Surrogate-model predictions

| compound | space group | system | theory | remark | result |
|---|---|---|---|---|---|
| 4H-SiC | - | Ca substitutional on Si neighboring Be at an interstitial site (Ca_Si–Be_i) | estimated hybrid DFT (HSE06) | - | binding energy (positive if they attract) (between neutral defects) 5.02 eV |
| rhombohedral AlLaO3 | R-3c | O vacancy defect neighboring Cu at an interstitial site (v_O–Cu_i) | ML-hybrid DFT (HSE06) | - | binding energy (positive if they attract) (v_O(+2) + Cu_i(+1) → v_O–Cu_i(+3)) 0.35 eV |
| corundum (Al2O3) | - | Cd substitutional on Al neighboring a F substitutional on O (Cd_Al–F_O) | estimated hybrid DFT (HSE06) | - | binding energy (positive if they attract) (Cd_Al(+1) + F_O(+1) → Cd_Al–F_O(+2)) -0.06 eV |
| ZrHfO4 | Pc | B substitutional on Zr neighboring Mn at an interstitial site (B_Zr–Mn_i), chemically ordered alloy | ML-hybrid DFT (HSE06) | shallow levels aren't counted | transition level above valence band (+1/0) 3.15 eV |
| HfO2 | Pca21 | Ba on Hf's site next to Li on Hf's site | ML-predicted hybrid DFT (HSE06) | - | binding energy (positive if they attract) (between neutral defects) 2.15 eV |
| zinc-blende GaAs | F-43m | Lu on Ga's site next to interstitial H | surrogate hybrid DFT (HSE06) | - | binding energy (positive if they attract) (Fermi level at the valence band's top) 0.29 eV |
| Si | - | Co at an interstitial site neighboring Cr at an interstitial site (Co_i–Cr_i) | estimated hybrid DFT (HSE06) | - | binding energy (positive if they attract) (between neutral defects) 0.58 eV |
| AlN | - | Re substitutional on Al neighboring C at an interstitial site (Re_Al–C_i) | ML-estimated hybrid DFT (HSE06) | - | binding energy (positive if they attract) (Re_Al(0) + C_i(0) → Re_Al–C_i(0)) 2.48 eV |
| zinc-blende GaP | F-43m | Be on Ga's site next to Be on Ga's site | surrogate hybrid DFT (HSE06) | - | binding energy (positive if they attract) (Fermi level at the conduction band's bottom) -0.4 eV |
| monoclinic ZrO2 | - | Al substitutional on Zr neighboring a Cu substitutional on Zr (Al_Zr–Cu_Zr) | estimated hybrid DFT (HSE06) | shallow levels aren't counted | transition level above valence band (+1/0) 0.51 eV |
| InP | - | Ge substitutional on In neighboring a Te substitutional on P (Ge_In–Te_P) | ML-hybrid DFT (HSE06) | - | binding energy (positive if they attract) (Ge_In(+1) + Te_P(+1) + 2 e⁻ → Ge_In–Te_P(0)) -0.39 eV |
| CdTe | - | Mn_i diffusion, q=0 | ML-predicted DFT (r2SCAN) | - | migration barrier 0.44 eV |
| ZnO | - | Be substitutional on Zn neighboring an O vacancy defect (Be_Zn–v_O) | surrogate hybrid DFT (HSE06) | - | binding energy (positive if they attract) (Be_Zn(0) + v_O(0) → Be_Zn–v_O(0)) -0.2 eV |
| diamond (C) | - | substitutional Sn neighboring Fe at an interstitial site (Sn_C–Fe_i) | ML-predicted hybrid DFT (HSE06) | - | binding energy (positive if they attract) (Sn_C(0) + Fe_i(-1) → Sn_C–Fe_i(-1)) 1.16 eV |
| AlAs | - | Zr_i diffusion, q=+4 | ML-hybrid DFT (HSE06) | - | migration barrier 2.19 eV |
| cubic BAs | F-43m | W on B's site next to interstitial vanadium (V, which isn't a vacancy) | surrogate hybrid DFT (HSE06) | - | binding energy (positive if they attract) (between neutral defects) 1.2 eV |